Surrogate-model predictions

P63/mmc Lu(10-10) on P-6m2 ZrTe(10-10); surrogate r2SCAN+rVV10; work of separation: 1.96 J/m²
cubic CaS(100) deposited on orthorhombic CoAsS(010); surrogate r2SCAN+rVV10; work of separation: 0.74 J/m²
fcc Cu(111) deposited on CrB-type NiB(010); surrogate r2SCAN+rVV10; work of separation: 3.07 J/m²
Ca(111) on Co-ended CoSi(111) (FeSi structure); surrogate r2SCAN+rVV10 (remark: this method has passed no lab check, and failed one on pairs that react); work of separation: 2.31 J/m²
Pd(111)/TaN-terminated Ta2N(10−11) interface; surrogate r2SCAN+rVV10 (remark: this method has passed no lab check, and failed one on pairs that react); work of separation: 3.74 J/m²
I41/amd Mo2N(001) on R-3m NaRhO2(10-14); surrogate r2SCAN+rVV10 (remark: this method failed a lab check: work of separation); work of separation: 3.46 J/m²
tetragonal Sr2ZnN2(001) deposited on monoclinic Pb2O3(100); surrogate r2SCAN+rVV10; work of separation: 1.03 J/m²
cubic CrN(100) deposited on orthorhombic KO(010); surrogate r2SCAN+rVV10; work of separation: 0.6 J/m²
Pm-3n Nb3Te(111) on I4/mcm CuAl2(110); surrogate r2SCAN+rVV10; work of separation: 3.28 J/m²
rock-salt TbAs(100) deposited on tetragonal LuPO4(110); surrogate r2SCAN+rVV10 (remark: this method failed a lab check: work of separation); work of separation: 0.69 J/m²
tetragonal Y2BiO2(101) deposited on orthorhombic Pd3Te2(110); surrogate r2SCAN+rVV10; work of separation: 1.55 J/m²
cubic TaN(100) deposited on cubic YPd3(100); surrogate r2SCAN+rVV10; work of separation: 2.91 J/m²